Surrogate-model predictions

monoclinic HfO2, interstitial Hf next to interstitial N; ML-HSE06; binding energy (attraction positive) for Hf_i(+2) + N_i(-3) → Hf_i–N_i(-1) 2.34 eV
4H-SiC, substitutional O on the C site directly beside F occupying one C site; estimated HSE06; binding energy (positive if they attract) (between neutral defects) 1.57 eV
diamond, single Cd atom replacing C directly beside As occupying one C site; ML-estimated HSE06; fixed-charge binding energy (q = 0) 1.48 eV
HfZrO4 in Pc, nearest-neighbor pair of an extra, interstitial oxygen atom and substitutional germanium on the zirconium sublattice, an ordered alloy; surrogate HSE06; neutral complex dissociation energy 0.52 eV